Machine-learning estimates for possibly hypothetical materials.

formula & space group & theory & Fröhlich polaron constant α of conduction electrons \\
\hline
Ba$_{2}$BeGe$_{2}$O$_{7}$ & P$\bar{4}$2$_{1}$m, no. 113 & ML-r²SCAN & 2.24 \\
Ge4Se3S & Pmn21 & ML-r²SCAN & 0.48 \\
Ca$_{3}$Ti$_{5}$Zn$_{2}$O$_{15}$ & Ama2, no. 40 & ML-r²SCAN & 3.64 \\
LiNbCoAl & P21 & ML-r²SCAN & 0.280 \\
Na$_{2}$SnSeO$_{6}$ & P2$_{1}$/c, no. 14 & ML-r²SCAN & 1.57 \\
RbZnPO$_{4}$ (rubidium zinc phosphate) & P2$_{1}$, no. 4 & ML-r²SCAN & 3.55 \\
MgWO$_{4}$ (magnesium tungstate) & P2/m, no. 10 & ML-r²SCAN+U & 3.42 \\
SrRhF$_{6}$ & P$\bar{1}$, no. 2 & ML-r²SCAN & 10.2 \\
RbTlBr$_{3}$ & P2$_{1}$/m, no. 11 & ML-r²SCAN+rVV10 and r²SCAN & 5.5 \\
BaIn2O4 & Fd-3m & ML-r²SCAN & 1.34 \\
Ca4Sn6Sb2S19 & P21 & ML-r²SCAN+rVV10 and r²SCAN & 1.81 \\
Ba$_{3}$Sr$_{3}$Sc$_{2}$Sb$_{2}$F$_{2}$ & Pba2, no. 32 & ML-r²SCAN+rVV10 and r²SCAN & 1.19 \\
CdTlAlTe3Se & P1 & ML-r²SCAN+rVV10 and r²SCAN & 0.54 \\
SbO(SO$_{4}$) & P$\bar{1}$, no. 2 & ML-r²SCAN & 3.57 \\
Sr$_{2}$Ag$_{2}$AsP & P$\bar{6}$m2, no. 187 & ML-r²SCAN+rVV10 and r²SCAN & 0.367 \\
K$_{3}$ScMo$_{3}$O$_{12}$ & R$\bar{3}$, no. 148 & ML-r²SCAN & 8.2 \\